Estimates for ideal, clean interfaces

We ran estimated r²SCAN+rVV10 on NbRh3(100)/TbMg(110) and found that its separation work is 3.95 J/m2.
When Sn(100)/Cd(0001) is calculated with estimated r²SCAN+rVV10, the separation work is 0.91 J/m2.